{"compound": "amorphous Hf56Ta25Y13Si6 oxide", "method": "ML-r²SCAN+rVV10", "remark": "a learned potential made the glass", "formation energy per atom [eV per atom]": -3.52}
{"compound": "Be3N2", "space_group": "Ia-3", "system": "(111) surface", "method": "ML-DFT-r2SCAN", "IP [eV]": 4.66}
{"compound": "SnSc₂Mg₃S₄ (100) surface", "space_group": "#8", "method": "ML-DFT-r2SCAN", "surface energy γ [J/m^2]": 0.52}
{"compound": "Na3ScUMnBr9", "space_group": "P21/c", "method": "ML-r²SCAN+U", "predicted energy gap [eV]": 1.54}
{"compound": "Rh₃Al₂CuS₈", "space_group": "#160", "method": "ML-DFT-r2SCAN", "CBM effective mass [m_0]": 0.67}
{"compound": "ScZr₂Mg", "space_group": "#99", "method": "ML-DFT-r2SCAN", "bulk modulus B [GPa]": 64}
{"compound": "Sn₃Ni₄Sb", "space_group": "#25", "system": "neutral Ni-site vacancy (V_Ni), Ni-rich limit", "method": "ML-DFT-r2SCAN", "energy of formation [eV]": 0.72}
{"compound": "amorphous Si–Al–B–O–N (25.7 at.% Si, 8.8 at.% Al, 3.8 at.% B, 44.4 at.% O and 17.3 at.% N)", "method": "ML-r²SCAN+rVV10", "remark": "a learned potential made the glass", "density ρ [g/cm³]": 2.58}
{"compound": "Ta10Si6C", "space_group": "P-31m", "system": "(0001) surface", "method": "ML-DFT-r2SCAN", "vacuum work function [eV]": 3.76}
{"compound": "amorphous Si55La25Ta20 oxide", "method": "ML-DFT-r2SCAN", "remark": "a learned potential made the glass", "predicted band gap (tail states included) [eV]": 4.17}
{"compound": "GaN/In₀.₁₂₅Al₀.₆₈₇₅Ga₀.₁₈₇₅N interface, coherently strained to (10−10)-oriented Al₀.₃₅Ga₀.₆₅N", "method": "ML-HSE06 + SOC", "remark": "this method failed a lab check", "CBO (In₀.₁₂₅Al₀.₆₈₇₅Ga₀.₁₈₇₅N − GaN) [eV]": 0.29}
{"compound": "Al₂TlKAs₄S₁₀", "space_group": "#1", "method": "ML-DFT-HSE06", "predicted energy gap [eV]": 2.79}
{"compound": "TiN/4H-SiC(0001)", "method": "ML-r²SCAN with HSE06 band edges", "remark": "this method failed a lab check", "φBn [eV]": 1.67}
{"compound": "Au2TiO4F2", "space_group": "Pnma", "method": "ML-DFT-r2SCAN", "isotropic average of the lattice thermal conductivity tensor at 300 K without isotopic disorder (phonon Boltzmann equation, r2SCAN meta-GGA) [W m⁻¹ K⁻¹]": 5.0}
{"compound": "Mn₂PuCeAs₂O₂", "space_group": "#99", "method": "ML-DFT-HSE06", "predicted energy gap [eV]": 1.06}
{"compound": "W", "space_group": "Pm-3n", "system": "dilute Hf solute", "method": "ML-DFT-r2SCAN", "solution energy relative to the elemental solute [eV]": 0.24}
{"compound": "TlMgVCl6", "space_group": "C2", "method": "ML-r²SCAN+U+rVV10", "CBM effective mass [m_0]": 7.6}
{"compound": "TiZr₃Hf₃N₈", "space_group": "#5", "method": "ML-DFT-r2SCAN", "predicted energy gap [eV]": 0.00}
{"compound": "Bi₆Cs₃H₁₂S₄Br", "space_group": "#186", "method": "ML-DFT-r2SCAN", "CBM effective mass [m_0]": 0.48}
{"compound": "TiSi (101) surface", "space_group": "#62", "method": "ML-RPBE", "oxygen adsorption energy calculated with the RPBE functional [eV]": -1.64}
{"compound": "ThGdKTe₆", "space_group": "#44", "system": "Th-on-Gd antisite (Th_Gd), under the most favorable growth conditions for the defect", "method": "ML-r²SCAN with HSE06 band edges", "remark": "further charges may be stable", "formation energy (EF = Eg/2) [eV]": 0.26}
{"compound": "amorphous Si42Y36Fe22 oxide", "method": "ML-r²SCAN+rVV10", "remark": "a learned potential made the glass", "E-modulus [GPa]": 89}
{"compound": "Ta₂Se contact to monolayer PbI₂", "method": "ML-r²SCAN+rVV10 with HSE06 band edges", "remark": "this method failed a lab check", "φBn [eV]": -0.31}
{"compound": "amorphous GeTeS (atomic ratio Ge:Te:S = 14:50:36)", "method": "ML-r²SCAN with HSE06's shift", "remark": "a learned potential made the glass; this method failed a lab check", "predicted Tauc gap energy ET [eV]": 0.82}